A chlorine atom occupying an oxygen lattice site in BiCuW$_2$O$_8$ [P-1] (in the growth environment that most promotes this defect) was studied in ML-r2SCAN with HSE06 band edges (remark: further charges may be stable), where its ΔH$_f$ (E$_F$ = E$_{VBM}$ + E$_g$/2) equals 2.21 eV.
Within an ML model of the study of a defect (r2SCAN, against HSE06's band edges), an interstitial hydrogen atom in MnCd$_4$S$_5$ [R3m] (remark: further charges may be stable) is found to have a ΔE$_f$ of the defect at midgap under optimal growth conditions for its formation of 1.31 eV.
A vacant zirconium site in La$_2$MnZrS$_6$ [P2$_1$/c] (in the growth environment that most promotes this defect) was studied in ML-r2SCAN+rVV10 with HSE06 band edges (remark: further charges may be stable), where its ΔH$_f$ (E$_F$ = E$_{VBM}$ + E$_g$/2) equals 1.48 eV.
An interstitial sulfur atom in Hg$_2$Cd$_2$ZnSe$_5$ [I-4m2] was studied in an ML model of the study of a defect (r2SCAN+rVV10, against HSE06's band edges) (remark: further charges may be stable), where its ΔE$_f$ of the defect at midgap under optimal growth conditions for its formation equals 1.43 eV.
A uranium atom occupying a cadmium lattice site in Cd$_8$Te$_7$Se [F-43m] (in the growth environment that most promotes this defect) was studied in ML-r2SCAN+rVV10 with HSE06 band edges (remark: further charges may be stable), where its ΔH$_f$ (E$_F$ = E$_{VBM}$ + E$_g$/2) equals 1.29 eV.
Within ML-r2SCAN with HSE06 band edges, a vacant gallium site in BaSr$_2$GaO$_4$F [I4/mcm] (in the growth environment that most promotes this defect) (remark: further charges may be stable) is found to have a ΔH$_f$ (E$_F$ = E$_{VBM}$ + E$_g$/2) of 1.32 eV.
Within ML-r2SCAN with HSE06 band edges, a gallium atom occupying a zinc lattice site in ZnO [P6$_3$mc] (in the growth environment that most promotes this defect) (remark: further charges may be stable) is found to have a ΔH$_f$ (E$_F$ = E$_{VBM}$ + E$_g$/2) of -1.18 eV.
Within ML-r2SCAN+rVV10 with HSE06 band edges, a vacant lanthanum site in SrLaAgTe$_3$ [P2$_1$/m] (in the growth environment that most promotes this defect) (remark: further charges may be stable) is found to have a ΔH$_f$ (E$_F$ = E$_{VBM}$ + E$_g$/2) of 2.07 eV.
Within ML-r2SCAN with HSE06 band edges, an interstitial sodium atom in ErTa$_3$O$_9$ [Pnma] (in the growth environment that most promotes this defect) (remark: further charges may be stable) is found to have a ΔH$_f$ (E$_F$ = E$_{VBM}$ + E$_g$/2) of -0.52 eV.
Within ML-r2SCAN with HSE06 band edges, an erbium atom occupying an indium lattice site in InGa$_2$As$_3$P$_6$ [Pnma] (in the growth environment that most promotes this defect) (remark: further charges may be stable) is found to have a ΔH$_f$ (E$_F$ = E$_{VBM}$ + E$_g$/2) of 1.52 eV.
An interstitial hydrogen atom in Mg$_2$CdTe$_3$ [Cmc2$_1$] was studied in an ML model of the study of a defect (r2SCAN+rVV10, against HSE06's band edges) (remark: further charges may be stable), where its ΔE$_f$ of the defect at midgap under optimal growth conditions for its formation equals 1.95 eV.
An aluminum atom occupying a zinc lattice site in ZnInGaO$_4$ [R3m] (in the growth environment that most promotes this defect) was studied in ML-r2SCAN with HSE06 band edges (remark: further charges may be stable), where its ΔH$_f$ (E$_F$ = E$_{VBM}$ + E$_g$/2) equals -1.28 eV.
Within an ML model of the study of a defect (r2SCAN, against HSE06's band edges, with one trapped carrier's self-interaction removed), an interstitial chlorine atom in Ag$_6$SiO$_4$(SO$_4$) [I4$_1$/amd] (remark: further charges may be stable) is found to have a ΔE$_f$ of the defect at midgap under optimal growth conditions for its formation of 2.23 eV.
Interstitial arsenic in Na$_3$AlAs$_2$ [P-1] (in the growth environment that most promotes this defect) was studied in ML-r2SCAN+rVV10 with HSE06 band edges (remark: further charges may be stable), where its ΔH$_f$ (E$_F$ = E$_{VBM}$ + E$_g$/2) equals 1.07 eV.
A lanthanum atom occupying a selenium lattice site in MoSe$_2$ [R3m] (in the growth environment that most promotes this defect) was studied in ML-r2SCAN+rVV10 with HSE06 band edges (remark: further charges may be stable), where its ΔH$_f$ (E$_F$ = E$_{VBM}$ + E$_g$/2) equals 3.60 eV.
Within an ML model of the study of a defect (r2SCAN+rVV10, against HSE06's band edges), an interstitial hydrogen atom in ZnInAsSe [R3m] (remark: further charges may be stable) is found to have a ΔE$_f$ of the defect at midgap under optimal growth conditions for its formation of 1.51 eV.
Within an ML model of the study of a defect (r2SCAN, against HSE06's band edges, with one trapped carrier's self-interaction removed), an interstitial chlorine atom in Sr$_2$SnO$_4$ [P4$_2$/ncm] (remark: further charges may be stable) is found to have a ΔE$_f$ of the defect at midgap under optimal growth conditions for its formation of 3.27 eV.
A vacant arsenic site in InGaAs$_2$ [P-4m2] (in the growth environment that most promotes this defect) was studied in ML-r2SCAN+rVV10 with HSE06 band edges (remark: further charges may be stable), where its ΔH$_f$ (E$_F$ = E$_{VBM}$ + E$_g$/2) equals 1.86 eV.
Within an ML model of the study of a defect (r2SCAN+rVV10, against HSE06's band edges, with one trapped carrier's self-interaction removed), In on Cd's site in MgCdTe2 [P-4m2] (remark: further charges may be stable) is found to have a ΔE$_f$ of the defect at midgap under optimal growth conditions for its formation of 0.10 eV.
Ba vacancy in Ba3Pb2O7 [Fmm2] (in the growth that favours it most) was studied in ML-r2SCAN with HSE06 band edges (remark: further charges may be stable), where its ΔH$_f$ (E$_F$ = E$_{VBM}$ + E$_g$/2) equals 3.43 eV.
Within an ML model of the study of a defect (r2SCAN+rVV10, against HSE06's band edges), an interstitial sulfur atom in W$_2$NCl$_9$ [P2$_1$/c] (remark: further charges may be stable) is found to have a ΔE$_f$ of the defect at midgap under optimal growth conditions for its formation of 0.93 eV.
An interstitial hydrogen atom in Cu$_2$MgGeSe$_4$ [I-4] was studied in an ML model of the study of a defect (r2SCAN, against HSE06's band edges) (remark: further charges may be stable), where its ΔE$_f$ of the defect at midgap under optimal growth conditions for its formation equals 1.64 eV.
Interstitial H in Rb7LiSi8 [Pa-3] was studied in an ML model of the study of a defect (r2SCAN, against HSE06's band edges) (remark: further charges may be stable), where its ΔE$_f$ of the defect at midgap under optimal growth conditions for its formation equals 1.08 eV.
Within an ML model of the study of a defect (r2SCAN, against HSE06's band edges), an interstitial hydrogen atom in Ti$_2$GeSiO$_8$ [I-4] (remark: further charges may be stable) is found to have a ΔE$_f$ of the defect at midgap under optimal growth conditions for its formation of 0.30 eV.